Machine-learning estimates, not calculations

| formula | space group | system | method | remark | result |
|---|---|---|---|---|---|
| polar orthorhombic HfO2 | - | interstitial F and Na at an interstitial site on neighbouring sites | estimated HSE06 | shallow levels aren't counted | transition level above valence band (+1/0) 1.05 eV |
| bulk hexagonal BN | - | Sn_B substitutional defect immediately neighbouring W at a site normally held by B | ML-predicted HSE06 | shallow levels aren't counted | +2/+1 level, VBM-referenced 2.28 eV |
| monoclinic ZrO2 | - | As_O-F_i complex | surrogate HSE06 | shallow levels aren't counted | transition level above valence band (+2/+1) 2.46 eV |
| zincite (ZnO) | - | Al on Zn's site next to P on Zn's site | ML-predicted HSE06 | shallow levels aren't counted | +4/+2 charge-state transition energy above the VBM 1.34 eV |
| zinc-blende AlAs | - | K on Al's site next to Se on As's site | ML-predicted HSE06 | shallow levels aren't counted | ε(0/-1) referenced to the valence band edge 0.71 eV |
| diamond cubic Si | Fd-3m | B on Si's site next to interstitial vanadium (V, which isn't a vacancy) | ML-HSE06 hybrid DFT | shallow levels aren't counted | (1+/0) thermodynamic transition level above the valence band edge 0.83 eV |
| wurtzite GaN | P63mc | interstitial Cl adjacent to K at an interstitial site | ML-estimated HSE06 | shallow levels aren't counted | E(+1/0) − E_VBM 2.1 eV |
| HfZrO4 | Pc | complex of C at an O site and P on the Zr site, an ordered alloy | estimated HSE06 | shallow levels aren't counted | +5/+3 ionization level above the VBM 2.64 eV |